Read every value below as a machine-learned estimate of what the stated method would give, not as a calculation or measurement. Some random noise has been added.

We report the estimated r2SCAN minimum segregation energy (interface minus semiconductor interior, at the most favourable site) for an interstitial W atom at the buried interface of ZrGe2 (C49)-covered Ge(110) (remark: an idealized interface) as -2.3 eV.
[estimated r2SCAN] The segregation energy per dopant atom for Al substituting for Si at the interface of BaGe6 (relaxed from COD 4341768) on Si(001) (remark: an idealized interface) is -1.4 eV.
The estimated HSE06 number for the neutral-pair binding energy of an extra Cr atom between lattice sites and S substituting for P side by side in zinc-blende GaP is 0.2 eV.
Applied to TaC on SiGe(110) with S occupying one Si site at the interface (remark: an idealized interface), estimated r2SCAN gives the interfacial segregation energy as about -3.04 eV.
Estimated r2SCAN predicts the impurity-modified work of separation for the TiN(001)/Ti-ended Ti2AlC(0001) (211 MAX structure) interface with Al at an areal density of 13.5 nm^-2 (remark: not checked against measurements) to be 0.8 J/m2.
The estimated r2SCAN result for the segregation energy per dopant atom of Li at an interstitial site at the interface that Ge(001) forms with Y5Si3 (Mn5Si3 type) (remark: an idealized interface) is -0.6 eV.
With estimated r2SCAN+rVV10, the interfacial work of separation for NiAl(110) in contact with VSi2(11-21) (C40 structure) across an interface containing 9.5 atoms/nm² of B (remark: this method has passed no lab check, and failed one on pairs that react) is 2.75 J/m².
Evaluating the interstitial trapping energy (energy before capture minus energy after, neutral charge states throughout) for a single Cr interstitial attached to a cluster of four Se substituted next to a vacancy in germanium with estimated HSE06 gives about 1.3 eV.
The binding energy (drop in energy from two distant neutral defects to one neutral pair) for one Ta atom in place of a host Ge atom adjacent to the Br-on-Si substitution in SiGe, ordered as zinc blende (the real alloy is random), according to estimated HSE06, is 1.14 eV.
According to estimated r2SCAN, the work of separation (relaxed, with the impurity staying on whichever surface gives the lower energy) for an interface holding N impurities at 5.4e14 cm⁻² between Ag(111) and tetragonal zirconia-type ZrO2(001) (remark: not checked against measurements) equals 0.2 J/m².
If you need the neutral-pair binding energy (positive when the pair is more stable than its separate neutral parts) for rutile GeO2 with Ru at a site normally held by Ge sitting right next to the P-on-O substitution, estimated HSE06 gives 2.1 eV.
